- P63/mmc YSF(10-10) on Fm-3m CaF2(110): ML-r2SCAN+rVV10 with HSE06 band edges valence offset (film less substrate) 3.07 eV
- Fm-3m CdF2(111) on I41/a CaWO4(112): ML-r2SCAN+rVV10 with HSE06 band edges valence offset (film less substrate) -1.30 eV
- InGaSb2(100) [zincblende (110)] on top of Ca2ZnN2(001), coincidence cell 2: ML-r2SCAN+rVV10 with HSE06 band edges valence offset (film less substrate) 0.15 eV
- MgBr2(0001) on top of Ba2BeO3(001) (C2/c): ML-r2SCAN+rVV10 with HSE06 band edges valence offset (film less substrate) -2.85 eV
- NaCl(110) on top of monoclinic Al2O3(100): ML-r2SCAN+rVV10 with HSE06 band edges valence offset (film less substrate) 0.02 eV
- Pm-3m BaSnO3(100) on P-3m1 Mg3Nb6O11(01-12): ML-r2SCAN+rVV10 with HSE06 band edges valence offset (film less substrate) -3.04 eV
- GeSb2Te4(0001) on top of LuTaO4(010): ML-r2SCAN+rVV10 with HSE06 band edges valence offset (film less substrate) 3.99 eV
- SiO2(100) (I-42d) on top of Li3NbO4(110): ML-r2SCAN+rVV10 with HSE06 band edges valence offset (film less substrate) -1.13 eV
- PtP2(100) on top of ZnTe(100), coincidence cell 2: ML-r2SCAN+rVV10 with HSE06 band edges valence offset (film less substrate) -0.10 eV
- KMgF3(110) on top of Te(10-10): ML-r2SCAN+rVV10 with HSE06 band edges valence offset (film less substrate) -5.71 eV
- ZnSe(110) on top of LaCuO2(11-20): ML-r2SCAN+rVV10 with HSE06 band edges valence offset (film less substrate) 0.53 eV
- InGaAs2(100) [zincblende (110)] on top of Dy2O2Te(103): ML-r2SCAN+rVV10 with HSE06 band edges (remark: 4f levels left out) valence offset (film less substrate) 0.41 eV
- InS(010) on top of BaZnO2(01-12): ML-r2SCAN+rVV10 with HSE06 band edges valence offset (film less substrate) 1.19 eV
- I4/mmm Bi2O2Se(103) on P42/mnm TiO2(100): ML-r2SCAN+rVV10 with HSE06 band edges valence offset (film less substrate) 2.15 eV
- CaPtO3(011) on top of CaMnO3(010): ML-r2SCAN+rVV10 with HSE06 band edges valence offset (film less substrate) 0.62 eV
- BaPdS2(010) on top of cubic GeTe(110): ML-r2SCAN+rVV10 with HSE06 band edges valence offset (film less substrate) -1.08 eV
- I4/mcm CsN3(112) on Pnma BaCeO3(001): ML-r2SCAN+rVV10 with HSE06 band edges valence offset (film less substrate) -0.63 eV
- P63/mmc CuAlO2(10-10) on Fm-3m PbSe(110): ML-r2SCAN+rVV10 with HSE06 band edges valence offset (film less substrate) -1.21 eV
- KMgF3(110) on top of cubic GeTe(100): ML-r2SCAN+rVV10 with HSE06 band edges valence offset (film less substrate) -6.41 eV
- Bi12GeO20(110) on top of InTaO4(110): ML-r2SCAN+rVV10 with HSE06 band edges valence offset (film less substrate) 1.23 eV
- AgAlSe2(101) on top of CaP(10-10): ML-r2SCAN+rVV10 with HSE06 band edges valence offset (film less substrate) -1.32 eV
- TaON(100) on top of AlN(11-20): ML-r2SCAN+rVV10 with HSE06 band edges valence offset (film less substrate) 0.43 eV
- CuPN2(100) on top of MgGeP2(100): ML-r2SCAN+rVV10 with HSE06 band edges valence offset (film less substrate) -0.41 eV
- ScF3(110) on top of ZnGeP2(110): ML-r2SCAN+rVV10 with HSE06 band edges valence offset (film less substrate) -5.80 eV